Estimated by a model fitted to DFT

| compound | theory | remark | interfacial work of separation [J m-2] |
|---|---|---|---|
| Mo(110)/Y2Si2O7(111) (thortveitite type) interface | surrogate r²SCAN+rVV10 | this method failed a lab check: a work of adhesion's change between two substrates | 1.23 |
| ScPd3(110) on Ti8Se3(001) | surrogate r²SCAN+rVV10 | - | 3.43 |
| Zn(0001)/InTaO4(010) (wolframite type) interface | surrogate r²SCAN+rVV10 | this method failed a lab check: a work of adhesion's change between two substrates | 0.88 |
| YSe(100) on Ir(111) | surrogate r²SCAN+rVV10 | - | 3.07 |